Surrogate-model predictions

Formula; Case; Method; Remark; Result
monoclinic HfO2; substitutional Li on the Hf sublattice next to Re at a Hf site; ML-estimated HSE06; shallow levels aren't counted; transition level above valence band (+2/0) 0.97 eV
α-Al2O3; Ga_Al-N_i pair; ML-HSE06; shallow levels aren't counted; -1/-3 level relative to the VBM 7.72 eV